ML-DFT-r2SCAN predicts that Al$_3$Lu/ZrO$_2$ (remark: a learned potential made the glass) has an unrelaxed work of separation of 2.43 J m⁻². ML-r2SCAN+rVV10 with HSE06 band edges gives a Cu(111) coating on anatase-structured TiO$_2$(001) an electron injection barrier of 0.18 eV. ML-r2SCAN+rVV10 gives an AlAs(111)A/BaO$_2$(001) junction (remark: this method failed a lab check) a separation work of 1.47 J m⁻². ML-DFT-r2SCAN gives Nb$_3$Mg$_2$ in P4/mbm, No. 127 (remark: without LO-TO splitting) a maximum zone-center phonon frequency (no LO-TO splitting) of 307 1/cm. ML-r2SCAN with HSE06 band edges gives HfC on GaN(10-10) (remark: this method failed a lab check) an electron injection barrier of 0.72 eV. an ML model of a dielectric-dependent hybrid with spin–orbit coupling gives the SrHfO$_3$–LaGaO$_3$ heterointerface, coherently strained to (001)-oriented CaZrO$_3$ (remark: this method failed a lab check) a valence band offset E$_v$(first layer) − E$_v$(second layer) of -0.46 eV. ML-r2SCAN+rVV10 predicts that the Ni(100)/MoSe$_2$ monolayer junction has an unrelaxed work of separation W$_{sep}$ of 1.44 J m⁻². ML-r2SCAN+rVV10 with HSE06 band edges gives Fm-3m ErAs(100) on F-43m SiGe(110) (remark: this method failed a lab check; 4f levels left out) an electron injection barrier of 0.75 eV. ML-r2SCAN with HSE06's shift predicts that amorphous Hf74Ti13Ta13 oxide (remark: a learned potential made the glass; this method failed a lab check) has a predicted Tauc gap of 4.41 eV. ML-DFT-r2SCAN gives As1 Gd1 Hf1 O6 in P312, No. 149 an average electron effective mass of 0.68 m₀. ML-DD-RSH-CAM with spin-orbit coupling gives sodium bismuth disulfide in Ima2, No. 46 a predicted bandgap of 1.19 eV. ML-DFT-r2SCAN predicts that a-As$_{26}$Sb$_6$Se$_{28}$Te$_{40}$ (remark: a learned potential made the glass) has a dielectric constant κ (static) of 22.7.